Rough figures, taken from calculations and perturbed at random.

Question: For WNi4 on GaN(10-10) (remark: this method failed its lab check), what is the Schottky barrier Φn in approximate r²SCAN with HSE06 band edges? Answer: 1.1 eV.
Next is a La₂Hf₂O₇(110)/CaF₂(110) heterostructure, where approximate r²SCAN+rVV10 with HSE06 band edges puts the conduction band offset Ec(La₂Hf₂O₇) − Ec(CaF₂) at -1.2 eV.
Within the approximate r²SCAN+rVV10 with HSE06 band edges approximation, the conduction band offset Ec(Mo₀.₅W₀.₅Se₂) − Ec(WSe₂) for MoₓW₁₋ₓSe₂ (x = 0.5)/WSe₂ bilayer takes the value -0.01 eV.
Next is the Sb_Sn-V_O complex in rutile tin dioxide (No. 136), where approximate DFT (r2SCAN) puts the lowest obtained energy ΔE_min at 4.26 Å defect spacing and charge +3, measured from the closest-pair configuration at about -0.39 eV.
For substitutional Fe on the Al or Ga site at the AlAs/GaAs(001) heterointerface (1.56×10¹⁴/cm²), approximate hybrid DFT (HSE06) gives the ΔE_seg (GaAs bulk → interface) as 0.1 eV.
Approximate hybrid DFT (HSE06) predicts the binding energy (positive if bound) for EF at the CBM for the Ag_Zn-Sn_Zn complex in wurtzite zinc oxide (No. 186) to be 0.85 eV.
The predicted binding energy (positive if bound) for neutral defects for the Nb_Zr-Y_Zr complex in monoclinic zirconium dioxide, using approximate hybrid DFT (HSE06), is 3.51 eV.
Q: What is the approximate hybrid DFT (HSE06) E_mig for 3D diffusion for Beᵢ migration in zinc-blende ZnS (q = +2)? A: 1.4 eV.
Question: For P2/c InNbO4(110) on F-43m BN(110), what is the valence band offset Ev(InNbO₄) − Ev(BN) in approximate r²SCAN+rVV10 with HSE06 band edges? Answer: about -2.00 eV.
We consider the tin dopant replacing silicon at film site 2, next to 5 Zr and 1 Si atoms, in sample 2 of an amorphous Zr₀.₅₀Si₀.₅₀ contact to silicon, for which the approximate r²SCAN (VASP, relaxed, spin orbit: False) shift in the Schottky barrier for electrons is about -0.01 eV.
According to approximate r²SCAN+rVV10 with HSE06 band edges, the Schottky barrier Φn for ZnTe(110) with a Ta₅B₆(010) overlayer (remark: this method failed a lab check: a barrier's change between two metals on one substrate) equals 0.59 eV.
